We used a machine-learned model to estimate what the named method would give for every value below; these are not calculations or measurements. Some random noise has been added.

With exchange and correlation described by ML-predicted hybrid DFT (HSE06), the binding energy (neutral defects, positive if bound) for the F–Sc complex (F_i–Sc_i) in h-BN is 5.24 eV.
Checked the ML-predicted hybrid DFT (HSE06) binding energy (positive if they attract) (between neutral defects) for a Li–F defect pair (Li$_{i}$–F$_{O}$) in quartz-type germanium(IV) oxide and got 1.0 eV.
If you need the binding energy (positive if they attract) (between neutral defects) for the V_Sr–As_Ti pair in tetragonal O₃SrTi (I4/mcm), ML-predicted hybrid DFT (HSE06) gives 2.85 eV.
The predicted pair binding energy (neutral charge states, negative if unbound) for the 1NN complex of substitutional Si on the Se site with a single vanadium adatom in 1L MoSe₂, using ML-predicted hybrid DFT (HSE06), is 1.0 eV.
In the case of a pair made of a vanadium-for-silicon substitution and a chlorine-for-carbon substitution in 4H-SiC, the binding energy (positive if they attract) (between neutral defects) from ML-predicted hybrid DFT (HSE06) is about 2.09 eV.
For an Ag_i-H_O pair in bixbyite In2O3 (Ia-3), the binding energy for neutral pair from neutral constituents (isolated defects minus complex) at the ML-predicted hybrid DFT (HSE06) level of theory is about 1.06 eV.
For a system consisting of Ag on the Zn site adjacent to an interstitial vanadium atom in ZnTe, the ML-predicted hybrid DFT (HSE06) pairing energy (neutral defects, isolated defects minus complex) is 2.59 eV.
The ML-predicted hybrid DFT (HSE06) value of the complex binding energy for neutral pair from neutral constituents (isolated defects minus complex) for an O vacancy neighboring substitutional P on the Sc site in C-type scandium oxide is 0.8 eV.
